# Approximate values from a learned model for materials that may not exist (not calculations)

ML-r²SCAN+rVV10 run on Ru(0001) bonded to PbO(001) finished: interface spacing = 2.52 Å
ML-r²SCAN+rVV10 run on CoAl(110) bonded to Y2SiO5(001) finished: interface spacing = 1.96 Å
ML-r²SCAN+rVV10 run on CuAu(101) bonded to PbWO4(001) finished: interface spacing = 2.21 Å
ML-r²SCAN+rVV10 run on Pb(001) bonded to rutile-type GeO2(100) finished: interface spacing = 2.76 Å
ML-r²SCAN+rVV10 run on W(110) bonded to KCl(110) finished: interface spacing = 2.55 Å
ML-r²SCAN+rVV10 run on Pd(111) bonded to VB(111) finished: interface spacing = 1.73 Å
ML-r²SCAN+rVV10 run on Ru(0001) bonded to MoSi2(101) finished: interface spacing = 1.81 Å
ML-r²SCAN+rVV10 run on Pt(111) bonded to YF3(001) finished: interface spacing = 2.29 Å